These calculated values have been blurred a little, so none is exact.

The approximate dielectric-dependent hybrid with spin–orbit coupling electron barrier from the first layer into the second for the BiLuO3/Ba0.5Pb0.5ZrO3 interface grown on Ba0.5Pb0.5ZrO3(001) (remark: this method failed a lab check: barrier for electrons) is about 0.41 eV.
Note that the approximate HSE06 with spin–orbit coupling electron barrier from the first layer into the second for the AlAs0.0625P0.1875Sb0.75/ZnTe interface grown on GaSb(110) (remark: this method failed a lab check: barrier for electrons) is 0.6 eV.
Applied to the SiGe (53.125% Ge)/SiGe (25% Ge) interface grown on Si0.75Ge0.25(001), approximate HSE06 with spin–orbit coupling gives the electron barrier from the first layer into the second as -0.1 eV.
As for the ZnMgS (6.25% Zn)/ZnMgSe (93.75% Zn) interface grown on GaAs(001), the electron barrier from the first layer into the second with approximate HSE06 with spin–orbit coupling comes out at about -0.6 eV.
The table lists the approximate HSE06 with spin–orbit coupling electron barrier from the first layer into the second for the InAlP (25% In)/GaP interface grown on GaP(001) as about 0.38 eV.
Note on the In0.5625Ga0.4375As0.5P0.5/AlAs interface grown on GaAs(001): electron barrier from the first layer into the second with approximate HSE06 with spin–orbit coupling is 0.3 eV.
For a system consisting of the SiGe (71.875% Ge)/Si interface grown on Si0.25Ge0.75(110), the approximate HSE06 with spin–orbit coupling electron barrier from the first layer into the second is about -0.37 eV.
Entry for Si0.375Ge0.625/Ge on Ge(110): approximate HSE06 with spin–orbit coupling electron barrier from the first layer into the second = 0.1 eV.
The electron barrier from the first layer into the second for InSb/In0.75Al0.25Sb on InAs0.3125Sb0.6875(001), according to approximate HSE06 with spin–orbit coupling, is about 0.4 eV.
Approximate dielectric-dependent hybrid with spin–orbit coupling predicts the electron barrier from the first layer into the second for the LaInO3/SrHfO3 interface grown on SrHfO3(001) (remark: this method failed a lab check: barrier for electrons) to be about 1.14 eV.
Within approximate HSE06 with spin–orbit coupling, the electron barrier from the first layer into the second for the HgZnTe (25% Hg)/CdSeTe (56.25% Te) interface grown on Hg0.25Zn0.75Te(001) comes to -0.48 eV.
According to approximate HSE06 with spin–orbit coupling, the electron barrier from the first layer into the second for the GaAsP (50% P)/AlGaP (18.75% Al) interface grown on GaP(001) equals 0.0 eV.
Approximate HSE06 with spin–orbit coupling puts the electron barrier from the first layer into the second for the AlN/InAlN (31.25% In) interface grown on GaN(0001) at -1.43 eV.
